These calculated values have been blurred a little, so none is exact

| crystal | space group | system | method | remark | result |
|---|---|---|---|---|---|
| wurtzite GaN | P63mc | Al on Ga's site next to a vacancy of Ga | approximate HSE06 | - | binding energy Eb for Al_Ga× + Va_Ga× → (Al_Ga-Va_Ga)× (energy released on pairing) -0.31 eV |
| AsGa | - | Va_As-N_As pair | approximate HSE06 | N_As–v_As can rearrange into a lower defect; v_As can rearrange into a lower defect | binding energy Eb for Fermi energy at the valence band edge (energy released on pairing) 0.09 eV |
| β-Si3N4 | P63/m | C on Si's site next to P on Si's site | approximate HSE06 | - | binding energy Eb for C_Si′′ + P_Si′ → (C_Si-P_Si)′′′ (energy released on pairing) 0.87 eV |
| rhombohedral AlLaO3 | R-3c, rhombohedral | Si_Al-F_O pair | approximate HSE06 | - | binding energy Eb for neutral defects (energy released on pairing) 0.07 eV |